Estimates, from a fitted model

For each compound: ML-estimated highest phonon frequency [wavenumbers]; ML-estimated bulk modulus [GPa]; ML-estimated H_V [gigapascals]; ML-estimated formation enthalpy [eV per atom]; ML-estimated thermal conductivity [W/(m K)]
Nd2MnMgO6: 682 160 9.8 -3.2 2.9
Na2RhC2: 1816 48 3.63 0.06 5.3
Na3VO4: 860 47 2.76 -2.3 2.6
Nd2Ir2S7: 382 110 5.5 -1.3 3.5
Ca0.1La1.9MnNiPb0.1O6: 665 150 8.5 -2.8 2.8
Hf0.54Zr0.46SiO4: 1030 240 17.3 -3.5 10
KLiI2: 203 14 0.197 -1.6 0.9
Bi1.2Sb0.8Te3: 149 38 0.80 -0.14 1.2
Cs3Ho2I9: 154 12 0.62 -1.7 0.43
Ta3SI7: 365 25 1.99 -0.65 1.1
Sr2AlClN2: 779 71 4.92 -1.6 2.1
ZrAs1.59Se0.312S0.078: 289 120 5.0 -1.1 4.3
CaSb2O4: 702 36 2.99 -2.1 2.4
K2La2Hf3O10: 763 130 7.9 -3.5 2.9
Li1.88NiW2H0.12O8: 992 120 6.3 -2.2 2.6
RbP(GeO3)3: 1139 80 6.6 -2.2 2.6